Estimates for ideal, clean interfaces

Formula	Theory	Work of separation W_sep [J/m²]
hexagonal Hf(0001) deposited on hexagonal NdGa2(10-12)	surrogate r²SCAN+rVV10	2.84